At the ML-r2SCAN+U shifted to the HSE06 gap level, CuFe3O5 (P-1, triclinic) shows a threshold energy for direct absorption of 1 per micrometer of 2.1 eV. According to ML-r2SCAN+U, NiNbSbO6 (P-31c, trigonal) has an estimated change in the smallest direct energy gap per unit volumetric strain of 0.7 eV. At the ML-r²SCAN level, La2MgPd4Sb3 (P-31c) shows a lowest unscreened intraband plasma energy over electric-field directions of 2.5 eV. At the ML-r²SCAN level, Mn5Al4Si (P4/mmm) shows a volume of 13 Å³/atom. According to ML-r²SCAN, the (01-12) surface of Mn2Ni2Ge (R-3m) has a mean of the two principal surface stresses (tension positive) of 2.2 N/m. According to ML-r²SCAN, La2Pd6Sn (P-3m1, trigonal) has a reflectivity at the dip wavelength of 47 %. At the ML-r²SCAN level, LiAc5Ge4ON10 (P1) shows a valence-band density-of-states effective mass of 3.0 m_e. At the ML-HSE06 level, LuHg[BO3(OH)](OH) (P2_1/c, monoclinic) shows an estimated smallest direct band-gap energy E_g,dir of 3.8 eV. According to ML-r2SCAN shifted to the HSE06 gap, AuSeS (Pca21) has a refractive index n_c at 589 nm of 4.6. According to ML-r2SCAN+rVV10, Bi2S6O21 (C2/c) has a bulk modulus B of 35 GPa. According to ML-r²SCAN, Sr2VO4F (C2/m, monoclinic) has a phonon free energy at 200 K of 45 meV/atom. According to ML-r2SCAN+U, Li3GePNO8 (Pc) has an estimated smallest direct band-gap energy E_g,dir of 2.9 eV.